Every entry in this file is a machine-learned estimate of what the listed functional would return, not a calculated or measured result. Some random noise has been added.

The table lists the surrogate HSE06 pair stabilization energy (energy saved by combining two neutral defects into a neutral complex) for the Sn_Ge substitutional defect next to the Sr_Ge substitutional defect in Ge (Fd-3m) as 0.0 eV.
Entry for the S_i defect with Ru on the Si sublattice as its nearest neighbour in Si (Fd-3m): surrogate HSE06 binding energy (cost of moving the two defects far apart, all species neutral) = 1.4 eV.
At the surrogate HSE06 level, the pairing energy (isolated neutral defects minus neutral pair, positive if bound) for substitutional W on the Ge site as a nearest neighbour of Ga at a site normally held by Ge in SiGe is 0.3 eV.
The surrogate HSE06 interstitial-to-cluster binding energy for Ta at an interstitial site trapped by a dopant-vacancy complex of composition Sb4V in Ge (Fd-3m) (remark: all defects neutral) is about 1.7 eV.
Within surrogate HSE06, the interstitial binding energy (relative to the existing neutral cluster and a distant neutral interstitial, positive if bound) for one Au atom in an interstitial position added to the Sb2V complex in silicon comes to 4.7 eV.
System: a cluster of one Al and two In substituted next to a vacancy in Ge (Fd-3m); functional: surrogate HSE06; total association energy (energy released when the vacancy and all dopants come together, all species neutral): 2.5 eV.
The binding energy for the Pd interstitial paired with the Au_Si substitutional defect at nearest-neighbour distance in SiGe, ordered as zinc blende (the real alloy is random) (remark: all defects neutral), according to surrogate HSE06, is 1.09 eV.
The table lists the surrogate HSE06 interstitial binding energy (relative to the existing neutral cluster and a distant neutral interstitial, positive if bound) for the defect in Ge made by adding one Mo atom in an interstitial position to a cluster of one Si substituted next to a vacancy as about 3.6 eV.
According to surrogate HSE06, the association energy (energy released on pairing, with all species neutral) for Ga on the Ge sublattice directly beside an extra Ta atom between lattice sites in germanium equals 1.3 eV.
The surrogate HSE06 value of the pair binding energy for the Br-on-Si substitution and the O_Si substitutional defect side by side in SiGe, ordered as zinc blende (the real alloy is random) (remark: all defects neutral) is about 1.47 eV.
